{"compound": "Li₃SmAt₆", "space_group": "C2/m", "system": "point defect Co_Li", "method": "ML-HSE06", "remark": "further charges may be stable; 4f levels left out", "E(0/-) - E_VBM [eV]": 2.83}
{"compound": "Na₂Np₂O₇", "space_group": "P2₁/c", "system": "point defect Oᵢ", "method": "ML-HSE06", "remark": "further charges may be stable", "E(+/0) - E_VBM [eV]": 0.93}
{"compound": "Cs₄VSe₄", "space_group": "P4̄3n", "system": "point defect Se_Cs", "method": "ML-HSE06", "remark": "further charges may be stable", "E(0/-) - E_VBM [eV]": 0.85}
{"compound": "Pm3̄m SrZrO₃ (110) deposited on R3̄m Sr₃V₂O₈ (011̄5)", "method": "ML-r2SCAN+rVV10", "remark": "this method failed a lab check", "interfacial work of separation [J m⁻²]": 1.95}
{"compound": "Cs₆Ge₇Ru₇O₂₂", "space_group": "P6̄m2", "method": "ML-HSE06", "predicted Eg [eV]": 1.49}
{"compound": "Ba2La2Si2O9", "space_group": "P21/c", "method": "ML-HSE06", "high-frequency dielectric constant ε∞": 3.30}
{"compound": "Fe", "space_group": "I4̄3m", "system": "dilute Mn impurity", "method": "ML-r²SCAN", "solution energy referenced to the solute's elemental chemical potential [eV]": 0.24}
{"compound": "Th₂BiPdPt₂Au₃", "space_group": "Fdd2", "method": "ML-r²SCAN", "predicted Eg [eV]": 0.00}
{"compound": "Ca2OCl2", "space_group": "R-3m", "method": "ML-r2SCAN+rVV10", "formation energy [eV atom⁻¹]": -3.00}
{"compound": "As₁₅Te₂S₁₆I₁₅", "space_group": "P1", "system": "(001) face", "method": "ML-r2SCAN+rVV10", "surface formation energy [J m⁻²]": 0.17}
{"compound": "Si₀.₆₅₆₂₅Ge₀.₃₄₃₇₅/Si₀.₅₆₂₅Ge₀.₄₃₇₅ heterojunction (substrate: AlAs(001))", "method": "ML-HSE06 with spin–orbit coupling", "remark": "this method failed a lab check", "barrier height for electrons going from the first layer to the second layer [eV]": 0.09}
{"compound": "NaBaNdWO₆", "space_group": "Aea2", "system": "(100) face", "method": "ML-r²SCAN", "surface formation energy [J m⁻²]": 0.92}